Output of a DFT surrogate for possibly hypothetical materials.

LaHg8Ga4 (I4/mmm) by ML-r2SCAN → resistivity times mean free path along worst axis 20.3 ×10⁻¹⁶ Ω m²
Mo3Si/AlN (000-1) interface by ML-r2SCAN with HSE06 band edges (remark: this method failed a lab check) → hole barrier 3.29 eV
Sn (101)/Ta2N (11-2-1) stack, fit 2 by ML-r2SCAN+rVV10 → contact potential -0.06 eV
Ca3Ga5Fe4Ni3 (Fmmm) by ML-r2SCAN → elastic constant (C12) 55 GPa
GaSb/In0.75Al0.25As0.1875P0.8125 (substrate: GaSb(001)) by ML-HSE06 + SOC → estimated second layer's gap 1.05 eV
Zn4Te2SeS (I-42m) by ML-r2SCAN+rVV10 and r2SCAN → largest harvesting figure 0.00 GPa
YGaO3 (Pnma), neutral Y vacancy, Y-rich by ML-r2SCAN → unrelaxed formation energy 15.9 eV
Sr3CaO4 (P4/mmm) by ML-r2SCAN+rVV10 → estimated gap slope with log volume 1.50 eV
AgAlGeS4 (P21/c) by ML-r2SCAN+rVV10 → vibrational free energy (298 K) -6 meV/atom
Cu2HgGeSe3S (Cm), at 300 K by ML-r2SCAN+rVV10 → tunnelling percent of conductivity 6.3
KCu2Se2 (I4/mmm), neutral V_Se defect by ML-r2SCAN → change of the net moment by a vacancy 0.004 μB
Ru (0001) bonded to orthorhombic perovskite-structured CaTiO3 (100) by ML-r2SCAN+rVV10 (remark: this method failed a lab check) → work of adhesion (at most twice the metal's surface energy) 1.43 J/m²
Ti2AlC (0001)/ZrRu (111) stack by ML-r2SCAN+rVV10 → contact potential 0.62 eV
Zn2SiO4 (Imma), T/K = 300 by ML-r2SCAN → median speed (heat carriers) 3.66 km/s
TiCoPtGa (Pmn21) by ML-r2SCAN → log moment slope with log volume 0.76
La2PtGa8 (P4/mmm) by ML-r2SCAN → density 7.70 g/cm³
Rh5GaB2 (Immm) by ML-r2SCAN → cohesive energy 5.67 eV/atom
a-Ge50Te45Ga5 by ML-r2SCAN+rVV10 (remark: a learned potential made the glass) → mean bond length 2.653 Å
BaSrCdBS3F3 (P-1) by ML-r2SCAN → mean sound speed 2.51 km/s
Sc4TaCo5 (P4/mmm) by ML-r2SCAN → elastic constant (C12) 70 GPa
Y2OS2 (P21/c) by ML-r2SCAN → vibrational free energy (298 K) 6 meV/atom
C8F6Br2Cu2N4 (P21/c) by ML-r2SCAN+rVV10 → Poisson ratio 0.303
SrBiRhS4 (Pnma) by ML-r2SCAN → volume 22.1 Å³/atom
Fe4PtIr3 (Pmmm) by ML-r2SCAN → cohesive energy 5.95 eV/atom
LiLa2BeAl6Sb9 (Cc) by ML-r2SCAN → volume 28.5 Å³/atom
CaPb3Br8 (R-3m) by ML-r2SCAN+rVV10 shifted to the HSE06 gap → Abbe number 17.3
Sr7CaCo8Si8 (Cm) by ML-r2SCAN+rVV10 → states at the Fermi level 0.452 per eV per atom
H22C3N19O4 (P-1) by ML-r2SCAN + SOC → conduction spin splitting 0.0 meV
Mg15AlCrNi2O20 (Pmmm) by ML-r2SCAN+U → elastic constant (C11) 330 GPa
In0.25Ga0.75As0.375P0.625/Si1−xGex (x = 0.53125) (substrate: AlAs0.5625P0.4375(001)) by ML-HSE06 + SOC → estimated first layer's gap 1.71 eV
C6H8MnO4Os2 (P21212) by ML-r2SCAN+rVV10 shifted to the HSE06 gap → onset of direct absorption at 1 per μm 3.24 eV
Co64Al25Ta6Fe5 amorphous alloy by ML-r2SCAN (remark: a learned potential made the glass) → mean coordination 12.6